Estimates for ideal, clean interfaces

Calculations on R-3m RbNdS2 (0001) with a Pnma Cr3C2 (001) overlayer with surrogate r²SCAN+rVV10 (remark: this method failed a lab check: work of separation) yield a W_sep of 0.37 J m-2.
Calculations on a film of Tl (0001) on MoC (10−10) with surrogate r²SCAN+rVV10 (remark: this method has passed no lab check, and failed one on pairs that react) yield a W_sep of 1.56 J m-2.
With surrogate r²SCAN+rVV10, we obtain for C2/m TiO (20-1) with a R-3m Bi (0001) overlayer a W_sep of 0.96 J m-2.
With surrogate r²SCAN+rVV10, we obtain for I4/mcm Hf2Ge (211) with a Pm-3m ScPt (110) overlayer a W_sep of 2.93 J m-2.
With surrogate r²SCAN+rVV10, we obtain for a film of Rh (001) on Al-terminated AlB2 (0001) (remark: this method has passed no lab check, and failed one on pairs that react) a W_sep of 5.87 J m-2.
With surrogate r²SCAN+rVV10, we obtain for a film of NiAl (110) on NaF (110) (remark: this method failed a lab check: a work of adhesion's change between two substrates) a W_sep of 0.7 J m-2.
With surrogate r²SCAN+rVV10, we obtain for R-3m Bi2Te3 (0001) with a Pmmn CuTe (001) overlayer (remark: this method failed a lab check: work of separation) a W_sep of 0.28 J m-2.
Calculations on P63/mmc Zr (10-10) with an I41/amd Sn (110) overlayer with surrogate r²SCAN+rVV10 yield a W_sep of 2.88 J m-2.
With surrogate r²SCAN+rVV10, we obtain for I4/mcm Ta2Si (112) with a Fm-3m Al (111) overlayer a W_sep of 3.73 J m-2.
Calculations on Fm-3m NbN(100) on P-3m1 MgCl2(0001) with surrogate r²SCAN+rVV10 (remark: this method failed a lab check: work of separation) yield a W_sep of 0.38 J m-2.
Calculations on R-3m RbNdS2 (10-14) with a Fm-3m Pt (111) overlayer with surrogate r²SCAN+rVV10 (remark: this method failed a lab check: work of separation) yield a W_sep of 1.35 J m-2.
Calculations on Ir(111) on HfC(001) (rock salt structure) with surrogate r²SCAN+rVV10 (remark: this method has passed no lab check, and failed one on pairs that react) yield a W_sep of 3.65 J m-2.
With surrogate r²SCAN+rVV10, we obtain for a film of Pd (001) on Pb-terminated PbTiO3 (100) (remark: this method failed a lab check: a work of adhesion's change between two substrates) a W_sep of 1.18 J m-2.
Calculations on Fm-3m Pt (110) with a Pnma Ni2Ge (001) overlayer with surrogate r²SCAN+rVV10 yield a W_sep of 4.72 J m-2.
Calculations on I4/mcm W5Si3 (110) with an I4/mmm HfH2 (112) overlayer with surrogate r²SCAN+rVV10 yield a W_sep of 3.12 J m-2.
Calculations on I41/amd CaCrO4 (100) with a P-3m1 La2O2Se (0001) overlayer with surrogate r²SCAN+rVV10 yield a W_sep of 0.89 J m-2.